Estimates for ideal, clean interfaces

* cubic DyH₂(110) on top of trigonal Cs₂PtC₂(101̄0): surrogate r2SCAN+rVV10 (remark: this method failed a lab check: work of separation) W_sep 0.5 J/m2
* tetragonal La₂Pd₂O₅(100) on top of orthorhombic BaPdS₂(010): surrogate r2SCAN+rVV10 W_sep 1.2 J/m2